Estimated by a model fitted to DFT

{"formula": "P63/mcm Hf5Al3N(10-10) on R-3m NaHoS2(10-14)", "xc": "surrogate r2SCAN+rVV10", "remark": "this method failed a lab check: work of separation", "separation work [J m-2]": 1.2}
{"formula": "BaMoO4(001) (I41/a) on LaCuO2(01-12) (R-3m)", "xc": "surrogate r2SCAN+rVV10", "separation work [J m-2]": 0.7}
{"formula": "KNdTe2(0001) (R-3m) on As2SO6(001) (P21212)", "xc": "surrogate r2SCAN+rVV10", "separation work [J m-2]": 0.6}
{"formula": "Ta2Si(112) (I4/mcm) on MgCl2(0001) (P-3m1)", "xc": "surrogate r2SCAN+rVV10", "remark": "this method failed a lab check: work of separation", "separation work [J m-2]": 0.4}
{"formula": "ScRh3(110) (Pm-3m) on MgAg(100) (Pm-3m)", "xc": "surrogate r2SCAN+rVV10", "separation work [J m-2]": 3.2}
{"formula": "CuPd(110) on top of Ta-terminated aluminium diboride-type TaB2(0001)", "xc": "surrogate r2SCAN+rVV10", "remark": "this method has passed no lab check, and failed one on pairs that react", "ideal work of separation (W_sep) [J m-2]": 4.8}
{"formula": "GeTe(11-20) (R3m) on ScAlO3(001) (Pnma)", "xc": "surrogate r2SCAN+rVV10", "separation work [J m-2]": 0.6}
{"formula": "Pa-3 SrN2O6(110) on F-43m ScPdSb(110)", "xc": "surrogate r2SCAN+rVV10", "separation work [J m-2]": 0.9}
{"formula": "Fm-3m Au(100) on C2/m Gd3BiO3(100)", "xc": "surrogate r2SCAN+rVV10", "remark": "this method failed a lab check: work of separation", "separation work [J m-2]": 1.5}
{"formula": "Hf2Ge(112) (I4/mcm) on AlN(0001)B (P63mc)", "xc": "surrogate r2SCAN+rVV10", "remark": "this method failed a lab check: work of separation", "separation work [J m-2]": 2.8}
{"formula": "Pd2Si(0001) (P-62m) on PdCoO2(0001) (R-3m)", "xc": "surrogate r2SCAN+rVV10", "separation work [J m-2]": 4.2}
{"formula": "Cu2GeSe3(010) (Cc) on BaSiN2(010) (Cmce)", "xc": "surrogate r2SCAN+rVV10", "separation work [J m-2]": 0.6}
{"formula": "PrOCl(001) (P4/nmm) on Cu2ZnSiTe4(001) (I-42m)", "xc": "surrogate r2SCAN+rVV10", "separation work [J m-2]": 0.4}
{"formula": "Ga(001) (Cmce) on Ti2O(0001) (P-3m1)", "xc": "surrogate r2SCAN+rVV10", "separation work [J m-2]": 3.4}
{"formula": "Sr(001) on top of C49-type HfSi2(111)", "xc": "surrogate r2SCAN+rVV10", "remark": "this method has passed no lab check, and failed one on pairs that react", "ideal work of separation (W_sep) [J m-2]": 1.8}
{"formula": "Sc(0001) on top of TiO2(101) (rutile type)", "xc": "surrogate r2SCAN+rVV10", "remark": "this method failed a lab check: a work of adhesion's change between two substrates", "ideal work of separation (W_sep) [J m-2]": 3.6}
{"formula": "SiTe2(10-10) (P-3m1) on Dy2O2Te(101) (I4/mmm)", "xc": "surrogate r2SCAN+rVV10", "remark": "this method failed a lab check: work of separation", "separation work [J m-2]": 0.6}
{"formula": "Sr(10-11) (P63/mmc) on HfO2(10-1) (P21/c)", "xc": "surrogate r2SCAN+rVV10", "remark": "this method failed a lab check: work of separation", "separation work [J m-2]": 1.4}
{"formula": "NaF(100) (Fm-3m) on LaP(100) (Fm-3m)", "xc": "surrogate r2SCAN+rVV10", "separation work [J m-2]": 0.4}
{"formula": "ScS(100) (Fm-3m) on PbTe(100) (Fm-3m)", "xc": "surrogate r2SCAN+rVV10", "remark": "this method failed a lab check: work of separation", "separation work [J m-2]": 0.5}
{"formula": "Sc3InN(110) (Pm-3m) on SiC(110) (F-43m)", "xc": "surrogate r2SCAN+rVV10", "remark": "this method failed a lab check: work of separation", "separation work [J m-2]": 3}
{"formula": "YPt3(100) (Pm-3m) on InTe(100) (Fm-3m)", "xc": "surrogate r2SCAN+rVV10", "separation work [J m-2]": 2.1}
{"formula": "Hf2Si(001) (I4/mcm) on YPt3(100) (Pm-3m)", "xc": "surrogate r2SCAN+rVV10", "separation work [J m-2]": 6.1}
{"formula": "Ti3Se4(10-10) (P63/m) on K2SnCl6(110) (Fm-3m)", "xc": "surrogate r2SCAN+rVV10", "remark": "this method failed a lab check: work of separation", "separation work [J m-2]": 1.3}